Rough figures, taken from calculations and perturbed at random

HfZrO4 (Pc, No. 7), complex of C at the O position and Al at the Zr position, ordered mixed crystal by approximate HSE (remark: the host may rearrange around Al_Zr–C_O(+5); Al_Zr–C_O(+5) may not be converged; the host may rearrange around C_O(+6); C_O(+6) may not be converged) -> Eb for Al(Zr)^1- + C(O)^6+ → (Al(Zr)-C(O))^5+ (positive means attraction) 2.52 eV
wurtzite GaN, complex of S at the N position and Fe at the Ga position by approximate HSE -> Eb for Fermi level at the conduction band minimum (positive means attraction) 0.96 eV
4H-SiC, complex of Ga at the Si position and Ga at the Si position by approximate HSE -> (1−/2−) CTL above the VBM 1.19 eV
alpha-quartz SiO2 (P3_221, No. 154), complex of a F interstitial defect and Al at the Si position by approximate HSE (remark: Al_Si–F_i can rearrange into a lower defect; F_i(+1) can rearrange into a lower defect; F_i can rearrange into a lower defect) -> Eb for Al(Si)^0 + F(i)^1+ → (Al(Si)-F(i))^1+ (positive means attraction) 0.6 eV
zinc-blende GaAs (F-43m, No. 216), complex of a H interstitial defect and the As vacancy by approximate HSE (remark: v_As–H_i can rearrange into a lower defect) -> (2+/0) CTL above the VBM 0.13 eV
wurtzite ZnO, interstitial Na (Na(i)) diffusion, q = +1 by approximate r²SCAN -> migration energy in the (0 0 1) plane 0.57 eV
m-HfO2, complex of a F interstitial defect and Ca at the Hf position by approximate HSE (remark: Ca_Hf–F_i(-1) can rearrange into a lower defect; the host may rearrange around Ca_Hf–F_i(-1); Ca_Hf–F_i can rearrange into a lower defect; the host may rearrange around Ca_Hf(0); the host may rearrange around F_i(0); F_i can rearrange into a lower defect) -> Eb for neutral pair from neutral constituents (positive means attraction) 0.56 eV
diamond-cubic Ge, interstitial Zn (Zn(i)) diffusion, q = 0 by approximate r²SCAN (remark: At the lowest form or the saddle a carrier is only weakly bound, and spreads over much of the supercell) -> Em (3D) 0.94 eV
bixbyite In2O3, complex of C at the O position and Al at the In position by approximate HSE -> Eb for Al(In)^0 + C(O)^2+ → (Al(In)-C(O))^2+ (positive means attraction) 0.43 eV
diamond-cubic C, interstitial Fe (Fe(i)) diffusion, q = +1, unpaired electrons: 1 by approximate r²SCAN -> Em (3D) 1.25 eV
zinc-blende CdTe, complex of P at the Te position and In at the Cd position by approximate HSE -> Eb for neutral pair from neutral constituents (positive means attraction) 2.21 eV
MgO (Fm-3m, No. 225), complex of Ti at the Mg position and Sc at the Mg position by approximate HSE -> Eb for Sc(Mg)^1+ + Ti(Mg)^0 → (Sc(Mg)-Ti(Mg))^1+ (positive means attraction) 0.15 eV
CuAu-I ordered InGaAs2, complex of the Ga vacancy and S at the As position, ordered mixed crystal by approximate HSE -> (1−/2−) CTL above the VBM 0.5 eV
alpha-Al2O3 (R-3c, No. 167), complex of a H interstitial defect and Mg at the Al position by approximate HSE -> (2+/0) CTL above the VBM 0.89 eV
2H-AlN, complex of B at the Al position and B at the Al position by approximate HSE -> Eb for B(Al)^0 + B(Al)^1+ → (B(Al)-B(Al))^1+ (positive means attraction) 1.02 eV
ZrSiO4 (I4_1/amd, No. 141), complex of the Si vacancy and P at the Si position by approximate HSE (remark: P_Si–v_Si(+1) can rearrange into a lower defect; the host may rearrange around P_Si–v_Si(+1); P_Si–v_Si can rearrange into a lower defect) -> (1+/0) CTL below the CBM 4.35 eV
zinc-blende ZnS (F-43m, No. 216), complex of the S vacancy and Na at the Zn position by approximate HSE -> Eb for neutral pair from neutral constituents (positive means attraction) 2.61 eV
anatase TiO2, complex of Y at the Ti position and F at the O position by approximate HSE -> (1+/0) CTL below the CBM 2.74 eV
fcc Ag, interstitial H (H(i)) diffusion by approximate r²SCAN -> Em (3D) 0.72 eV
molybdenite (MoS2) (P6_3/mmc, No. 194), complex of Nb at the Mo position and Cl at the S position by approximate HSE -> Eb for neutral pair from neutral constituents (positive means attraction) 1.63 eV
beta-Si3N4 (P63/m), Ge on Si's site next to Ge on Si's site by approximate HSE (remark: Ge_Si–Ge_Si(-4) has rearranged away from the named sites; Ge_Si–Ge_Si(-4) may not be converged; some electrons of Ge_Si–Ge_Si(-4) may be the host's own) -> Eb for Ge(Si)^2- + Ge(Si)^2- → (Ge(Si)-Ge(Si))^4- (positive means attraction) -1.39 eV
monoclinic ZrO2, interstitial Au (Au(i)) diffusion, q = -1 by approximate r²SCAN (remark: The r2SCAN search in 96 sites also met a path whose top is at only about 1.3 eV) -> migration energy in the (1 0 0) plane 2.4 eV
β-Ga2O3, complex of the Ga vacancy and Ca at the Ga position by approximate HSE (remark: Ca_Ga–v_Ga(-3) may not be converged; Ca_Ga–v_Ga(-4) may not be converged; Ca_Ga–v_Ga can rearrange into a lower defect) -> (3−/4−) CTL below the CBM 1.45 eV
tetragonal SnO, complex of a H interstitial defect and K at the Sn position by approximate HSE -> Eb for K(Sn)^1- + H(i)^1+ → (K(Sn)-H(i))^0 (positive means attraction) 0.34 eV
rhombohedral perovskite LaAlO3, complex of the Al vacancy and Ca at the La position by approximate HSE (remark: the host may rearrange around Ca_La–v_Al(0); the host may rearrange around v_Al(+1)) -> Eb for Ca(La)^1- + V(Al)^1+ → (Ca(La)-V(Al))^0 (positive means attraction) 1.26 eV
ordered zinc-blende SiGe, interstitial P (P(i)) diffusion, q = +1 by approximate HSE -> Em (3D) 0.81 eV
fluorite CaF2, complex of the F vacancy and Y at the Ca position by approximate HSE (remark: the host may rearrange around Y_Ca(-1)) -> Eb for Fermi level at the conduction band minimum (positive means attraction) 0.28 eV
InGaZnO4 (P2/m), Al on Zn's site next to Ga on Zn's site, an ordered alloy by approximate HSE -> Eb for Fermi level at the valence band maximum (positive means attraction) -0.4 eV
2H-WSe2, complex of a H interstitial defect and Re at the W position by approximate HSE (remark: the donor level of Re_W is probably too deep) -> Eb for Re(W)^0 + H(i)^0 → (Re(W)-H(i))^0 (positive means attraction) 0.84 eV
zinc-blende GaSb, interstitial vanadium diffusion, q = +2, unpaired electrons: 3 by approximate r²SCAN -> Em (3D) 1.31 eV
diamond cubic Si (Fd-3m, No. 227), complex of substitutional Te and substitutional B by approximate HSE -> Eb for neutral pair from neutral constituents (positive means attraction) 2.3 eV
zinc-blende AlAs (F-43m, No. 216), complex of the Al vacancy and Te at the As position by approximate HSE (remark: v_Al can rearrange into a lower defect) -> Eb for Te(As)^1+ + V(Al)^1- → (Te(As)-V(Al))^0 (positive means attraction) 0.94 eV